Output of a DFT surrogate (not calculations):

ML-DFT (r2SCAN) predicts that monoclinic K₆RbBaSi₁₆ (space group No. 14) has an intraband plasma energy at the r2SCAN level of 1.67 eV.
ML-DFT (r2SCAN) predicts that orthorhombic TiZr₂C₃(100) (space group No. 71) has a surface formation energy of 1.69 J m-2.
ML-r2SCAN+rVV10 with HSE06 band edges gives Pt(110) [Fm3̄m] on a RbLuO₂(101̄4) [R3̄m] substrate, coincidence cell 3 (remark: this method failed a lab check) a barrier height ΦBn of 2.62 eV.
ML-r2SCAN+rVV10 with HSE06 band edges predicts that the CdS(110) [F4̄3m]/Ca₂Sn(001) [Pnma] heterointerface has a VBO (CdS − Ca₂Sn) of -2.35 eV.
ML-DFT (r2SCAN) gives orthorhombic SrZnS₂ (space group No. 62) an orientation-averaged linear expansion coefficient α(300 K) of 15.9 ×10⁻⁶ K⁻¹.
ML-r2SCAN+U, with HSE06's ε∞ predicts that orthorhombic Ba₂Ni(SeH)₆ (space group No. 36) has an εs of 10.4.
ML-DFT (r2SCAN) predicts that rhombohedral Nd₃GaO₆ (space group No. 148) (remark: without LO-TO splitting) has an ω_max(Γ) of 605 1/cm.
ML-HSE06+SOC gives the In₀.₁₈₇₅Al₀.₈₁₂₅As₀.₈₁₂₅Sb₀.₁₈₇₅/AlSb heterojunction, strained to AlAs (001) (remark: this method failed a lab check) a VBO (In₀.₁₈₇₅Al₀.₈₁₂₅As₀.₈₁₂₅Sb₀.₁₈₇₅ − AlSb) of -0.75 eV.
ML-r2SCAN+rVV10 gives P63/mmc SrCuAs(10-10) on P63mc InN(11-20) (remark: this method failed a lab check) a work of separation of 1.33 J m-2.
ML-DFT (r2SCAN) predicts that tetragonal Ga₂Bi₄O₉ (space group No. 87) has a G-modulus of 31.7 GPa.
ML-r2SCAN+rVV10 with HSE06 band edges predicts that Ga(010) on HfO2(101) (tetragonal zirconia structure) has a barrier height ΦBn of 2.23 eV.
ML-DFT (r2SCAN) predicts that rhombohedral Ho₆WO₁₂ (space group No. 148) (remark: without LO-TO splitting) has an ω_max(Γ) of 809 1/cm.
ML-DFT (r2SCAN) gives P in the Co matrix (T = 450 K) a ΔG_seg (bulk → GB) of -0.90 eV.
ML-DFT (r2SCAN) predicts that tetragonal Lu₂Sc₂Si₂C (space group No. 139) has an estimated energy gap of 0.00 eV.
an ML model of a dielectric-dependent hybrid+SOC gives the CaSnO₃/YGaₓIn₁₋ₓO₃ (x = 0.5) heterojunction, strained to BaTiO₃ (001) (remark: this method failed a lab check) a CBO (YGa₀.₅In₀.₅O₃ − CaSnO₃) of 1.17 eV.
ML-DFT (r2SCAN) gives tetragonal CaYZnAl(001) (space group No. 99) a surface formation energy of 0.99 J m-2.